A machine-learned model estimated all of the following values to approximate the stated functional; they are not calculations or measurements. Some random noise has been added.

For reference, the estimated r2SCAN meta-GGA work of separation (relaxed separated slabs minus the joined interface, per unit area, with the impurity on its preferred side) for W (110) on ZrC (001) with 12.4 sulfur atoms per square nanometre where the two meet (remark: not checked against measurements) is 1.19 J/m^2.
The relaxed work of adhesion obtained with estimated r2SCAN+rVV10 for a film of Ni (001) on bixbyite-structured In$_{2}$O$_{3}$ (110) with 1.4 atoms of oxygen per square nanometre at the interface (remark: this method failed a lab check: a work of adhesion's change between two substrates) is 2.0 J/m^2.
Estimated r2SCAN meta-GGA separation energy per unit area (after relaxation, impurity kept on the side that minimizes the energy) for the Os (0001)/C54-structured TiSi$_{2}$ (010) interface after the addition of an amount of nitrogen equivalent to 0.38 ML (remark: not checked against measurements): 2.4 J/m^2.
Modelling the W (110)/baddeleyite-structured HfO$_{2}$ ($\bar{1}$11) stack with an amount of carbon equivalent to 0.83 ML between the layers (remark: not checked against measurements) with estimated r2SCAN meta-GGA, one finds that the film-substrate work of separation (including relaxation, with the impurity remaining on the surface where it is more stable) is 0.8 J/m^2.
According to estimated r2SCAN meta-GGA, the work of separation for Co (0001) bonded to TiC (110) with boron at 0.35 monolayer coverage in between (remark: not checked against measurements) equals 4.8 J/m^2.
The predicted work of separation (relaxed, with the impurity staying on whichever surface gives the lower energy) for an interface holding a sheet density of 1.1e15 sulfur atoms per cm² between Rh (111) and WO$_{3}$ (010) (remark: not checked against measurements), using estimated r2SCAN meta-GGA, is 0.2 J/m^2.
The estimated r2SCAN+rVV10 relaxed work of separation for the Sb (0001)/LaPO$_{4}$ (010) junction incorporating a sheet density of 5.4e14 fluorine atoms per cm² (remark: this method failed a lab check: a work of adhesion's change between two substrates) is 0.7 J/m^2.
Using estimated r2SCAN+rVV10, we find that the impurity-modified work of separation for Au (111) on SnO$_{2}$ (110) with hydrogen at a coverage of 0.25 ML trapped beneath the film (remark: this method failed a lab check: a work of adhesion's change between two substrates) is 0.3 J/m^2.
Within the estimated r2SCAN+rVV10 approximation, the interfacial work of separation (both surfaces relaxed, impurity retained by the one that binds it more strongly) for the Cd (0001)/V-terminated VB$_{2}$ (0001) stack with 1.9e14 chromium atoms per square centimetre between the layers (remark: this method has passed no lab check, and failed one on pairs that react) takes the value 2.9 J/m^2.
For the Nb (110)/Si-terminated La$_{2}$SiO$_{5}$ (010) interface after the addition of fluorine at 8.1 atoms per nm² (remark: this method failed a lab check: a work of adhesion's change between two substrates), estimated r2SCAN+rVV10 gives the interfacial work of separation (both surfaces relaxed, impurity retained by the one that binds it more strongly) as 1.2 J/m^2.
We consider Ni (111) bonded to Ta-terminated ε-TaN-structured TaN (0001) with a sheet density of 2.9e14 chlorine atoms per cm² in between (remark: not checked against measurements), for which the estimated r2SCAN meta-GGA interfacial work of separation is 2.7 J/m^2.
For Pt (111) on LiCl (110) with aluminum at 12.3 atoms per nm² between them (remark: this method failed a lab check: a work of adhesion's change between two substrates), the relaxed work of separation expected from estimated r2SCAN+rVV10 is about 0.7 J/m^2.
Property: relaxed work of adhesion; system: an overlayer of Au (111) on Sc$_{2}$O$_{3}$ (110) with oxygen at 3.7 atoms per nm² at the buried interface (remark: this method failed a lab check: a work of adhesion's change between two substrates); estimated r2SCAN+rVV10 value: 1.2 J/m^2.
If you need the impurity-modified work of separation for La (001)/Hf-terminated SrHfO$_{3}$ (101) with carbon at 4.5 atoms per nm² between film and substrate (remark: this method failed a lab check: a work of adhesion's change between two substrates), estimated r2SCAN+rVV10 gives 1.36 J/m^2.
The table lists the estimated r2SCAN meta-GGA work of adhesion (energy per area to part the interface into relaxed surfaces, leaving the impurity where the energy is lower) for the interface between TiN (001) and Nb$_{2}$O$_{5}$ (111) containing fluorine at 1/3 monolayer coverage (remark: not checked against measurements) as about 0.58 J/m^2.
Entry for the Rh (001)/polar orthorhombic hafnia-structured HfO$_{2}$ (100) junction incorporating a sheet density of 3.0e14 chlorine atoms per cm² (remark: not checked against measurements): estimated r2SCAN meta-GGA impurity-modified work of separation = about 0.2 J/m^2.
Within estimated r2SCAN meta-GGA, the relaxed interfacial work of separation for TiO2-terminated SrTiO$_{3}$ (001) covered first with 12.1 atoms of aluminum per square nanometre and then with Au (111) (remark: not checked against measurements) comes to 0.8 J/m^2.
For a film of TiN (001) on TaN-terminated Ta$_{2}$N (11$\bar{2}$1) with an amount of chlorine equivalent to 1/3 ML at the interface (remark: not checked against measurements), estimated r2SCAN meta-GGA gives the relaxed film-substrate work of separation as about 0.44 J/m^2.
